{"compound": "hexagonal Eu4Mg3H14", "space_group": "P-62m", "system": "(21-30) facet", "method": "ML-DFT-r2SCAN", "E_surf [J m⁻²]": 0.65}
{"compound": "monoclinic Y2Zr6Ge18As2Rh9", "space_group": "C2/m", "system": "(001) facet", "method": "ML-DFT-r2SCAN", "E_surf [J m⁻²]": 1.07}